Estimates for ideal, clean interfaces

Crystal  Method  Remark  Work of separation [J m-2]
tetragonal Y2BiO2(001)/orthorhombic SrHfO3(010) interface  ML-estimated r2SCAN+rVV10  this method failed a lab check: work of separation  1.1
Pm-3m Cu3Au(111) on R-3c Ti2O3(0001)  ML-estimated r2SCAN+rVV10  -  2.1
Al(001) on Ta3N5(110) (pseudobrookite structure)  ML-estimated r2SCAN+rVV10  this method failed its lab check  1.4
cubic TiW(110) [bcc (110)]/rhombohedral KErTe2(10-14) interface  ML-estimated r2SCAN+rVV10  this method failed a lab check: work of separation  1.5
Im-3m Nb(110) on Pm-3m Na3OCl(110)  ML-estimated r2SCAN+rVV10  this method failed a lab check: work of separation  1.2
full-Heusler Co2FeAl(110)/tetragonal InGaP2(100) [zincblende (110)] interface  ML-estimated r2SCAN+rVV10  this method failed a lab check: work of separation  2.6
orthorhombic OsP2(101)/orthorhombic Ba3P4(110) interface  ML-estimated r2SCAN+rVV10  -  1.3
rhombohedral Bi(01-12)/bct In(110) interface  ML-estimated r2SCAN+rVV10  -  0.9
A15 Nb3Au(111)/cubic Fe(111) interface  ML-estimated r2SCAN+rVV10  -  5.5
Pm-3m YMg(100) on P63/mmc Tc(0001)  ML-estimated r2SCAN+rVV10  -  3.2
hexagonal BaAg5(0001)/trigonal PtSe2(0001) interface  ML-estimated r2SCAN+rVV10  -  1
cubic BeS(110)/cubic ZnS(110) interface  ML-estimated r2SCAN+rVV10  -  0.2
cubic NiMnSb(111)/cubic Mo3Ga(100) interface  ML-estimated r2SCAN+rVV10  -  3.8
cubic ZnS(110)/tetragonal CuGaS2(103) interface  ML-estimated r2SCAN+rVV10  -  0.5
tetragonal Mo2B(001)/tetragonal W2B(101) interface  ML-estimated r2SCAN+rVV10  -  6.1
B2 SmRh(100)/rhombohedral KHoS2(0001) interface  ML-estimated r2SCAN+rVV10  this method failed a lab check: work of separation  0.8